| compound | space group | case | theory | remark | result |
|---|---|---|---|---|---|
| Sr2WMoO8 | I-4 | - | ML-r²SCAN+rVV10 | - | ε$_{s}$ 9.5 |
| Y5As4Se | Imm2 | - | ML-r²SCAN | - | electrical resistivity at 300 K 19.8 micro-ohm cm |
| Ru$_{3}$Lu deposited on a-HfO$_{2}$, with 2 O/nm² at the interface | - | - | ML-r²SCAN | a learned potential made the glass | work per unit area to separate the interface without relaxation 3.59 J/m2 |
| magnesium telluromolybdate | P2$_{1}$2$_{1}$2, #18 | - | ML-HSE | - | estimated energy gap 4.22 eV |
| amorphous As13Si21Ge12S54 | - | - | ML-HSE | a learned potential made the glass | estimated bandgap without tail states 2.78 eV |
| CdZr deposited on a-HfO$_{2}$, with 7 O/nm² at the interface | - | - | ML-r²SCAN | a learned potential made the glass | work per unit area to separate the interface without relaxation 3.59 J/m2 |
| largely disordered LuRh deposited on a-HfSiO$_{4}$, with 2 O/nm² at the interface | - | - | ML-r²SCAN | a learned potential made the glass; this method failed a lab check | EWF 3.90 eV |
| ScRh3 on BeTe(001) | - | - | ML-r²SCAN | - | specific interface energy γ$_{i}$ 0.09 J/m2 |
| Sc4C2BiS | P-6m2 | - | ML-r²SCAN | - | ω$_{p}$ 3.48 eV |
| amorphous Ti52Nb27W21 oxide | - | - | ML-r²SCAN+rVV10 | a learned potential made the glass | formation energy per atom -2.90 eV/atom |
| (20$\bar{2}$5) Zr$_{2}$RhAl$_{3}$ surface | R$\bar{3}$m, #166 | - | ML-r²SCAN | - | surface energy per unit area 1.99 J/m2 |
| LiB6O9F | Pna21 | (110) surface | ML-r²SCAN | - | ionisation energy 7.84 eV |